Surrogate-model predictions

wurtzite AlN, yttrium substituting for aluminum paired with arsenic substituting for nitrogen (Y_Al–As_N) / surrogate HSE06 / binding energy (As_N^+3 + Y_Al^0 → (As_N-Y_Al)^+3, > 0 is attractive): 0.81 eV